crystal  symmetry  case  theory  ionization potential (IP) [eV]
Hg2ZnF6  Cmce  (100) surface plane  ML-DFT (r2SCAN)  8.16
Ca7MnTaW7O32  P1  (01-1) surface plane  ML-DFT (r2SCAN)  5.91